In$_{0.3125}$Ga$_{0.6875}$As$_{0.75}$Sb$_{0.25}$/GaSb$_{0.875}$As$_{0.125}$ on GaSb(001) by ML-HSE06 + SOC (remark: this method failed a lab check) -> conduction band discontinuity ΔE$_{c}$ (positive if higher in GaAs$_{0.125}$Sb$_{0.875}$) 0.5 eV
Ga$_{0.6875}$Al$_{0.3125}$As/In$_{0.3125}$Al$_{0.6875}$As$_{0.1875}$P$_{0.8125}$ on GaAs(001) by ML-HSE06 + SOC (remark: this method failed a lab check) -> conduction band discontinuity ΔE$_{c}$ (positive if higher in In$_{0.3125}$Al$_{0.6875}$As$_{0.1875}$P$_{0.8125}$) -0.2 eV
InP/GaSb$_{0.9375}$As$_{0.0625}$ on InP(110) by ML-HSE06 + SOC (remark: this method failed a lab check) -> conduction band discontinuity ΔE$_{c}$ (positive if higher in GaAs$_{0.0625}$Sb$_{0.9375}$) 0.4 eV
In0.4375Ga0.5625P/In0.1875Ga0.8125P on AlAs(110) by ML-HSE06 + SOC (remark: this method failed a lab check) -> conduction band discontinuity ΔE$_{c}$ (positive if higher in In$_{0.1875}$Ga$_{0.8125}$P) 0.0 eV